Approximate values from a learned model for materials that may not exist (not simulated directly)

Crystal & Symmetry & Case & Theory & Remark & Result \\
\hline
a-Si$_{2}$Y$_{2}$O$_{7}$/Ge & - & - & ML-r2SCAN with hybrid band edges & a learned potential made the glass; this method failed a lab check & barrier height for electrons going from Ge to Si$_{2}$Y$_{2}$O$_{7}$ 3.40 eV \\
InGaP$_{2}$ (100) [P$\bar{4}$m2] [zincblende (110)] with a Pt$_{2}$Si (100) [I4/mmm] overlayer & - & - & ML-r2SCAN+rVV10 & this method failed a lab check & interfacial work of separation 1.90 J/m² \\
Cu$_{3}$Ti$_{2}$Al & Cmmm, no. 65 & - & ML-r2SCAN & - & estimated bandgap energy 0.00 eV \\
Nd3AsSe3 & R3c & Zn on Nd's site & ML-r2SCAN+rVV10 with HSE06 band edges & further charges may be stable; 4f levels left out & transition level ε(0/+) measured from the VBM 0.09 eV \\
BaAl$_{2}$O(BO$_{3}$)$_{2}$ & R32, no. 155 & point defect Gd$_{Ba}$ & ML-r2SCAN with HSE06 band edges & further charges may be stable; 4f levels left out & transition level ε(-/0) measured from the VBM 5.89 eV \\
SrCaZn$_{4}$As$_{4}$ & Cmc2$_{1}$, no. 36 & - & ML-r2SCAN+rVV10 & - & CBM effective mass 0.29 m_e \\
a-SiO$_{2}$/a-HfO$_{2}$ (oxide layer: 75% Yb + 25% Rb) & - & - & ML-r2SCAN & a learned potential made the glass; this method failed a lab check; the HfO2 is largely crystalline & change in threshold voltage -0.760 V \\
monolayer PtSe2 on CuZn(110) & - & - & ML-r2SCAN+rVV10 with HSE06 band edges & this method failed a lab check & electron barrier height 0.89 eV \\